Output of a DFT surrogate.

With ML-r2SCAN, we obtain for lanthanum lutetium aluminum oxide (La$_3$Lu$_2$Al$_3$O$_{12}$) (P1) a bulk modulus of 178 GPa.
Calculations on potassium indium chromium oxide (K$_3$InCrO$_6$) (R$\bar{3}$c) with ML-r2SCAN+U yield a mean electron effective mass of 7.8 m_e.
With ML-r2SCAN+rVV10, we obtain for cesium plutonium chromium chloride (Cs$_5$PuCr$_2$Cl$_{15}$) (Cmce) a hole mass of 11.6 m_e.
Calculations on SrCd$_3$Ni$_4$(SO$_4$)$_8$ (C2) with ML-r2SCAN+U yield a bulk modulus of 72 GPa.